Output of a DFT surrogate for possibly hypothetical materials

N2HgAl2 (I4/mmm) by ML-r2SCAN+rVV10, from the Fermi surface → mean plasma frequency 3.99 eV
Zn2Ag3La (C2/m) by ML-r2SCAN → plasma frequency 3.88 eV
Ag5Ni3In5Gd3 (Pmmn) by ML-r2SCAN → plasma frequency 3.39 eV
Al2GeSb2 (P3m1) by ML-r2SCAN → plasma frequency 1.50 eV